Estimates from a network trained on simulations for real and hypothetical materials (not simulated directly):

[ML-r2SCAN] Ni5GeBi (space group #123): bulk modulus B = 156 GPa
[ML-r2SCAN] Hf2TiSiSn4O12 (space group #2): bulk modulus B = 59 GPa
[ML-r2SCAN] IrGa24B7N32 (space group #1): bulk modulus B = 208 GPa
[ML-r2SCAN+rVV10] Cs4HfSe4 (space group I-42m): bulk modulus B = 16.5 GPa